Predictions of a model fitted to DFT (not first-principles results).

We ran ML-r²SCAN+rVV10 on bilayer Ti2PTe2 (remark: this method failed a lab check) and found that its work of separation is 0.371 J/m². When bilayer ZrTiSe4 is calculated with ML-r²SCAN+rVV10 (remark: this method failed a lab check), the work of separation is 0.310 J/m². We ran ML-r²SCAN+rVV10 on 2L-AuRhSe4 (remark: this method failed a lab check) and found that its work of separation is 0.450 J/m². When bilayer AuI is calculated with ML-r²SCAN+rVV10 (remark: this method failed a lab check), the work of separation is 0.262 J/m². We ran ML-r²SCAN+rVV10 on bilayer 1T-NbTe2 (remark: this method failed a lab check) and found that its work of separation is 0.394 J/m². We ran ML-r²SCAN+rVV10 on bilayer SiSe2 (remark: this method failed a lab check) and found that its work of separation is 0.248 J/m². When 2L-InGeTe3 is calculated with ML-r²SCAN+rVV10 (remark: this method failed a lab check), the work of separation is 0.264 J/m². We ran ML-r²SCAN+rVV10 on 2L-Sb2SeS2 (remark: this method failed a lab check) and found that its work of separation is 0.287 J/m². We ran ML-r²SCAN+rVV10 on bilayer NaInI4O12 (remark: this method failed a lab check) and found that its work of separation is 0.756 J/m². We ran ML-r²SCAN+rVV10 on 2L-LuTeBr (remark: this method failed a lab check) and found that its work of separation is 0.225 J/m². We ran ML-r²SCAN+rVV10 on 2L-CdCl2 (remark: this method failed a lab check) and found that its work of separation is 0.181 J/m². When 2L-CsTe is calculated with ML-r²SCAN+rVV10 (remark: this method failed a lab check), the work of separation is 0.264 J/m². When 2L-TaFeTe3 is calculated with ML-r²SCAN+rVV10 (remark: this method failed a lab check), the work of separation is 0.334 J/m². When 2L-SbS2 is calculated with ML-r²SCAN+rVV10 (remark: this method failed a lab check), the work of separation is 0.318 J/m². We ran ML-r²SCAN+rVV10 on 2L-TlB(OH)4 (remark: this method failed a lab check) and found that its work of separation is 0.460 J/m². We ran ML-r²SCAN+rVV10 on bilayer NbTe2I2 (remark: this method failed a lab check) and found that its work of separation is 0.238 J/m². We ran ML-r²SCAN+rVV10 on 2L-FeCl2 (remark: this method failed a lab check) and found that its work of separation is 0.207 J/m². We ran ML-r²SCAN+rVV10 on 2L-Al2Si4O11 (remark: this method failed a lab check) and found that its work of separation is 0.239 J/m². When 2L-CdAlSb4 is calculated with ML-r²SCAN+rVV10 (remark: this method failed a lab check), the work of separation is 0.320 J/m². We ran ML-r²SCAN+rVV10 on 2L-Nb5P2S4 (remark: this method failed a lab check) and found that its work of separation is 0.396 J/m². When 2L-Sb2S2O is calculated with ML-r²SCAN+rVV10 (remark: this method failed a lab check), the work of separation is 0.352 J/m². We ran ML-r²SCAN+rVV10 on 2L-Sb2PS2 (remark: this method failed a lab check) and found that its work of separation is 0.344 J/m². When 2L-Hf2PTe2 is calculated with ML-r²SCAN+rVV10 (remark: this method failed a lab check), the work of separation is 0.355 J/m². We ran ML-r²SCAN+rVV10 on bilayer (IO)2SeO4 (remark: this method failed a lab check) and found that its work of separation is 0.385 J/m². We ran ML-r²SCAN+rVV10 on 2L-Mg(OH)2 (remark: this method failed a lab check) and found that its work of separation is 0.553 J/m². When the GeSe2 bilayer (space group No. 160) is calculated with ML-r²SCAN+rVV10 (remark: this method failed a lab check), the work of separation is 0.262 J/m². We ran ML-r²SCAN+rVV10 on two-layer 1T′-CrS2 (remark: this method failed a lab check) and found that its work of separation is 0.387 J/m². We ran ML-r²SCAN+rVV10 on bilayer InSiSe3 (remark: this method failed a lab check) and found that its work of separation is 0.251 J/m². When 2L-Ta2CuS4 is calculated with ML-r²SCAN+rVV10 (remark: this method failed a lab check), the work of separation is 0.400 J/m². We ran ML-r²SCAN+rVV10 on 2L-As2PI2 (remark: this method failed a lab check) and found that its work of separation is 0.253 J/m². When 2L-Bi2Te2Se is calculated with ML-r²SCAN+rVV10 (remark: this method failed a lab check), the work of separation is 0.294 J/m².